Estimates, from a fitted model

# ML-estimated band-gap energy [electron volts]; ML-estimated atomic volume Ω [Å^3]
KCrP₂S₆ 1.83 22.9
AgNdO₂ [R-3m, rhombohedral] 3.41 18.20
BaNb1.97Ta0.03P2O11 3.48 14.16
RbSmSeS 3.24 29.8
CsLaZnSe₃ 2.82 32.0
Li0.2Ag0.8AlSe2 2.65 23.7
Pr2Pd1.95Pt0.05O5 1.62 13.67
Rb₀.₁₅Tl₀.₈₅Hg₃P₂Cl₃ [Pbcm, orthorhombic] 2.18 25.6
Lu₂VCrO₆ 1.72 10.98
Sr₄AlSbO₈ 4.39 13.56
Li₃Ga₃Ge₇Se₂₀ 2.49 25.3
Al₂S₀.₂O₂.₈ 6.65 10.05
SnPt2O6 1.95 11.06
ZnFe₂Se₄ 0.52 21.3
NGa(SeO₃)₃ 4.24 14.23
Li₃Mg₃Be₃P₅ 2.09 15.69